Surrogate-model predictions

monoclinic Ga2O3, Fe replacing Ga next to a Na interstitial by ML-estimated HSE06 -> complex binding energy (neutral pair from neutral constituents, positive means attraction) 1.06 eV
diamond-cubic Ge (Fd-3m), Sn on Ge's site next to interstitial Ni by ML-estimated HSE06 -> complex binding energy (Sn_Ge^× + Ni_i^× ⇌ (Sn_Ge-Ni_i)^×, positive means attraction) -0.03 eV
ZnO, F replacing O next to a K interstitial by estimated HSE06 -> complex binding energy (neutral pair from neutral constituents, positive means attraction) -0.5 eV
molybdenite (MoS2) (P63/mmc, hexagonal), Ga replacing Mo next to Li replacing Mo by estimated HSE06 (remark: shallow levels aren't counted) -> triple acceptor level (2-/3-) above Ev 0.95 eV
alpha-quartz SiO2, Ag replacing Si next to S replacing O by ML-HSE06 -> complex binding energy (Ag_Si^• + S_O^• ⇌ (Ag_Si-S_O)^••, positive means attraction) 6.32 eV
beta-Si3N4 (P63/m, hexagonal), Ge replacing Si next to a Si interstitial by estimated HSE06 -> complex binding energy (Fermi level in the middle of the gap, positive means attraction) 1.02 eV
monoclinic ZrO2 (P21/c, monoclinic), Fe replacing Zr next to P replacing O by ML-HSE06 -> complex binding energy (Fe_Zr′ + P_O^•• ⇌ (Fe_Zr-P_O)^•, positive means attraction) 2.07 eV
diamond cubic Si (Fd-3m), vacancy of Si next to interstitial Fe by surrogate HSE06 (remark: shallow levels aren't counted) -> acceptor ionization energy (0/1-) 0.81 eV
ceria (CeO2), Ti replacing Ce next to Zn replacing Ce by ML-HSE06 -> complex binding energy (Ti_Ce^× + Zn_Ce^× ⇌ (Ti_Ce-Zn_Ce)^×, positive means attraction) 0.74 eV
m-HfO2, O antisite on the Hf site next to a missing Hf atom by surrogate HSE06 -> complex binding energy (Fermi level at the host's own trapped hole's level, positive means attraction) -0.39 eV
cubic C (Fd-3m, cubic), substitutional S dopant next to a F interstitial by estimated HSE06 -> complex binding energy (S_C^• + F_i′ ⇌ (S_C-F_i)^×, positive means attraction) 1.83 eV
GaAs, W replacing Ga next to a missing Ga atom by ML-estimated HSE06 -> complex binding energy (neutral pair from neutral constituents, positive means attraction) 2.48 eV